Estimated by a model fitted to DFT

compound	functional	remark	result
YRh2 (100) (Fd-3m) covered by ZrRh3 (110) (Pm-3m)	estimated r2SCAN+rVV10	-	work per unit area to separate the interface into two free surfaces 3.95 J/m^2
P63/mmc Sr(10-10) on I4/mmm MoSi2(001)	estimated r2SCAN+rVV10	-	work per unit area to separate the interface into two free surfaces 2.2 J/m^2
Rh (110) (Fm-3m) covered by Co2Al9 (001) (P21/c)	estimated r2SCAN+rVV10	-	work per unit area to separate the interface into two free surfaces 5.62 J/m^2
P4/mmm FePt(001) on P63/mcm Ti5Si3(10-10)	estimated r2SCAN+rVV10	-	work per unit area to separate the interface into two free surfaces 4.72 J/m^2
TiN (001)–Sr-ended SrHfO3 (010) interface	estimated r2SCAN+rVV10	this method failed a lab check: a work of adhesion's change between two substrates	reversible work per unit area to separate the interface into two free surfaces 1.05 J/m^2
CoPt (001) (P4/mmm) covered by W2B (001) (I4/mcm)	estimated r2SCAN+rVV10	-	work per unit area to separate the interface into two free surfaces 6.43 J/m^2
K2Se (111) (Fm-3m) covered by K3Bi (0001) (P63/mmc)	estimated r2SCAN+rVV10	-	work per unit area to separate the interface into two free surfaces 0.35 J/m^2
Pm-3m TbMg(111) on P-3m1 CaMg2Sb2(0001)	estimated r2SCAN+rVV10	this method failed a lab check: work of separation	work per unit area to separate the interface into two free surfaces 1.38 J/m^2